Machine-learning estimates for possibly hypothetical materials:

[ML-r²SCAN] Cr1 Mn4 Ru1 in C2, monoclinic: interband part of Im ε(ω) at a photon energy of 0.5 eV = 62
[ML-r²SCAN] Ag5 Ir1 Sc3 in P6̄2m, hexagonal: interband part of Im ε(ω) at a photon energy of 0.5 eV = 85
[ML-r²SCAN] Ag1 Pt1 Y2 in P4̄m2, tetragonal: interband part of Im ε(ω) at a photon energy of 0.5 eV = 62
[ML-r²SCAN] Hf2 In1 Pt7 in I2₁3, cubic: interband part of Im ε(ω) at a photon energy of 0.5 eV = 43.8
[ML-r²SCAN] Y3MgGa3Sb6Pt2 in P-1: interband part of Im ε(ω) at a photon energy of 0.5 eV = 32.7
[ML-r²SCAN] Cr2 Hf2 Sr1 in I4/mmm, tetragonal: interband part of Im ε(ω) at a photon energy of 0.5 eV = 30.8
[ML-r²SCAN] Si6 V5 W5 in C2/m, monoclinic: interband part of Im ε(ω) at a photon energy of 0.5 eV = 96
[ML-r²SCAN] Mg2 Pd1 Pt1 in Fm3̄m, cubic: interband part of Im ε(ω) at a photon energy of 0.5 eV = 60
[ML-r²SCAN] Pd5Sn7 in C2: interband part of Im ε(ω) at a photon energy of 0.5 eV = 100
[ML-r²SCAN] Ba13VIn3Pd2 in I4/mmm: interband part of Im ε(ω) at a photon energy of 0.5 eV = 42.5
[ML-r²SCAN] Au1 Ga2 Hf2 Zn1 in P4̄3m, cubic: interband part of Im ε(ω) at a photon energy of 0.5 eV = 23.9
[ML-r²SCAN] In1 Ir8 Y3 in R3m, rhombohedral: interband part of Im ε(ω) at a photon energy of 0.5 eV = 95
[ML-r²SCAN] Ba1 Sn1 Ta6 in P6̄m2, hexagonal: interband part of Im ε(ω) at a photon energy of 0.5 eV = 63
[ML-r²SCAN] Ca6 Cl3 I1 In8 in P3̄m1, trigonal: interband part of Im ε(ω) at a photon energy of 0.5 eV = 10.1
[ML-r²SCAN] Co1 Ir2 La8 in C2/m, monoclinic: interband part of Im ε(ω) at a photon energy of 0.5 eV = 76
[ML-r²SCAN] Ga2 Pd2 Y15 in R3̄m, rhombohedral: interband part of Im ε(ω) at a photon energy of 0.5 eV = 65
[ML-r²SCAN] Ga4 Ir1 Ru1 Y2 in Amm2, orthorhombic: interband part of Im ε(ω) at a photon energy of 0.5 eV = 62
[ML-r²SCAN] Hf1 Mo3 Sc1 in C2/m, monoclinic: interband part of Im ε(ω) at a photon energy of 0.5 eV = 89
[ML-r²SCAN] Ni1 Pr1 Si2 in Cmcm, orthorhombic: interband part of Im ε(ω) at a photon energy of 0.5 eV = 34.5
[ML-r²SCAN] SrCa2Au6 in P31: interband part of Im ε(ω) at a photon energy of 0.5 eV = 55
[ML-r²SCAN] Ag2 Al2 Mg9 Ti3 in P6/mmm, hexagonal: interband part of Im ε(ω) at a photon energy of 0.5 eV = 72
[ML-r²SCAN] Ni1 P3 in Pmmm, orthorhombic: interband part of Im ε(ω) at a photon energy of 0.5 eV = 44.7
[ML-r²SCAN] CaCoGe3 in Cmmm: interband part of Im ε(ω) at a photon energy of 0.5 eV = 45.2
[ML-r²SCAN] Sc2PtZn3 in Fmmm: interband part of Im ε(ω) at a photon energy of 0.5 eV = 75
[ML-r²SCAN] Au2 Cu1 In1 in I4̄m2, tetragonal: interband part of Im ε(ω) at a photon energy of 0.5 eV = 51
[ML-r²SCAN] F28 Hg1 La3 Sc7 Sn14 Th7 in P6̄m2, hexagonal: interband part of Im ε(ω) at a photon energy of 0.5 eV = 9.7
[ML-r²SCAN] Co1 Fe1 Pd1 Re1 in P6̄m2, hexagonal: interband part of Im ε(ω) at a photon energy of 0.5 eV = 100
[ML-r²SCAN] Mo1 S2 Zn1 in P4/mmm, tetragonal: interband part of Im ε(ω) at a photon energy of 0.5 eV = 12.5
[ML-r²SCAN] Y3PdSi3 in Imm2: interband part of Im ε(ω) at a photon energy of 0.5 eV = 42.0
[ML-r2SCAN+rVV10] In2 Se1 in C2/m, monoclinic: interband part of Im ε(ω) at a photon energy of 0.5 eV = 20.8
[ML-r²SCAN] Ag1 Co3 V2 in Cmmm, orthorhombic: interband part of Im ε(ω) at a photon energy of 0.5 eV = 53
[ML-r²SCAN] Zn15Ir2Pt3Au in P4/mmm: interband part of Im ε(ω) at a photon energy of 0.5 eV = 90